{"formula": "Ra₅In₃Te₆As₂Pt₆", "sg": "C2/m, no. 12", "xc": "ML-r2SCAN+rVV10", "predicted energy band gap [eV]": 0.00}
{"formula": "Ba6Cu5P", "sg": "Immm", "xc": "ML-r²SCAN", "Drude plasma energy ħΩ_p [eV]": 2.41}
{"formula": "AlGaN₂ (0001̄)–Be₅Au interface", "xc": "ML-r²SCAN", "interface energy E_int [J m-2]": -0.80}
{"formula": "scandium (Sc)", "sg": "I4/mmm, no. 139", "case": "single selenium impurity atom", "xc": "ML-r²SCAN", "solution enthalpy referenced to the pure solute element [eV]": -2.35}
{"formula": "ScPtF7", "sg": "P21/c", "xc": "ML-r²SCAN", "average electron effective mass [m_0]": 3.6}
{"formula": "Nb₁₂Si₃Ni₃₄Ge₈As₃", "sg": "I4mm, no. 107", "xc": "ML-GGA-PBEsol", "formation energy from the elements [eV atom⁻¹]": -0.48}
{"formula": "Tb₃O₄F", "sg": "C2/m, no. 12", "case": "at 300 K", "xc": "ML-r²SCAN", "κ_lat without phonon-isotope scattering [W m-1 K-1]": 2.78}
{"formula": "Ta4Ti5V6Ni5", "sg": "Amm2", "xc": "ML-r²SCAN", "predicted energy band gap [eV]": 0.00}
{"formula": "AlN (0001̄)–NiAl interface", "xc": "ML-r²SCAN", "interface energy E_int [J m-2]": 2.14}
{"formula": "Ga₄S₆₉Si₂₇ glass", "xc": "an ML model of a learned potential", "density (d) [g/cm³]": 1.79}
{"formula": "PrAuAl intermetallic", "sg": "Pnma, no. 62", "xc": "ML-r²SCAN", "remark": "4f levels left out", "predicted energy band gap [eV]": 0.00}
{"formula": "interface between RuAl (110) and YAlO₃ (010) (orthorhombic perovskite structure)", "xc": "ML-r2SCAN+rVV10 with HSE06 band edges", "Schottky barrier Φn [eV]": 3.89}